Surrogate-model predictions

Formula & Theory & Remark & Work of separation [J/m²] \\
\hline
Fd-3m YPt$_2$(110) covered by Pm-3m ErMg(110) & ML-predicted r²SCAN+rVV10 & - & 3.42 \\
Pmmn CuTe(001) covered by P4/mbm Hf$_3$Si$_2$(111) & ML-predicted r²SCAN+rVV10 & - & 1.81 \\
Fm-3m SrCl$_2$(110) covered by P4mm PbTiO$_3$(100) & ML-predicted r²SCAN+rVV10 & - & 0.88 \\
C2/m Pt$_3$Si(110) covered by I4/mmm Y$_2$BiO$_2$(001) & ML-predicted r²SCAN+rVV10 & - & 3.33 \\
Fm-3m ScB12(111) on Pm-3m PrHg(111) & ML-predicted r²SCAN+rVV10 & - & 3.42 \\
R-3 CaSnO$_3$(01-12) covered by P-3m1 MgI$_2$(01-11) & ML-predicted r²SCAN+rVV10 & - & 0.81 \\
Cmcm Sr$_3$Sn$_2$O$_7$(100) covered by Immm V$_3$B$_4$(001) & ML-predicted r²SCAN+rVV10 & this method failed a lab check: work of separation & 1.55 \\
Pm-3m LaCd(111) covered by P-3m1 TiSe$_2$(0001) & ML-predicted r²SCAN+rVV10 & - & 1.81 \\
Fm-3m RbCl(100) covered by Fm-3m K$_2$PdCl$_6$(110) & ML-predicted r²SCAN+rVV10 & - & 0.17 \\
I4/mmm Y$_2$BiO$_2$(101) covered by Cmcm LaRh(010) & ML-predicted r²SCAN+rVV10 & - & 1.23 \\
R-3m RbLuS$_2$(0001) covered by P2$_1$/m PbTi$_3$O$_7$(001) & ML-predicted r²SCAN+rVV10 & - & 0.53 \\
Imma BaPbO$_3$(121) covered by Pm-3m TmAu(110) & ML-predicted r²SCAN+rVV10 & this method failed a lab check: work of separation & 3.55 \\
R-3c Ni$_3$C(01-12) covered by Cmcm VB(010) & ML-predicted r²SCAN+rVV10 & - & 5.18 \\
Sc(0001)/LaAlO$_3$(10−14) & ML-predicted r²SCAN+rVV10 & this method failed a lab check: a work of adhesion's change between two substrates & 2.56 \\
K2PtCl4 (001) [P4/mmm] covered by Zr9S2 (001) [I4_1/amd] & ML-predicted r²SCAN+rVV10 & this method failed a lab check: work of separation & 1.57 \\
Pm-3n V$_3$Sb(100) covered by Im-3m Na(110) & ML-predicted r²SCAN+rVV10 & - & 1.18 \\